A fitted model's guesses (not first-principles results)

1. Rb2Pt(OH)6(21-31) slab (R-3, rhombohedral), from the bulk band edges: ML-r2SCAN meta-GGA ionisation energy 4.7 eV
2. PdF4(001) slab (I4/mmm, tetragonal), from the bulk band edges: ML-HSE06 hybrid DFT ionisation energy 10.9 eV
3. CrV2O6(01-1) slab (P-1, triclinic), from the bulk band edges: ML-r2SCAN meta-GGA ionisation energy 6.5 eV
4. Zn3Al2N4 (Cm), (001) surface, from the bulk band edges: ML-r2SCAN meta-GGA ionisation energy 4.4 eV
5. GdZr6TaO16(011) slab (P1, triclinic), from the bulk band edges: ML-r2SCAN meta-GGA ionisation energy 6.8 eV
6. BaGe2 (Pnma), (001) surface, from the bulk band edges: ML-HSE06 hybrid DFT ionisation energy 3.1 eV
7. CuCd2O3(10-14) slab (R-3m, rhombohedral), from the bulk band edges: ML-r2SCAN meta-GGA ionisation energy 4.9 eV
8. Ni2HfO4(100) slab (Fd-3m, cubic), from the bulk band edges: ML-r2SCAN+U ionisation energy 6.6 eV